A fitted model's guesses (not simulated directly):

ML-DFT-r2SCAN run on CaMnIrSi2 (I-4m2) finished: bulk modulus of elasticity = 119 GPa
ML-r2SCAN+U+rVV10 run on Br1 Cl8 Na1 Ti2 (C2/c, #15) finished: bulk modulus of elasticity = 11 GPa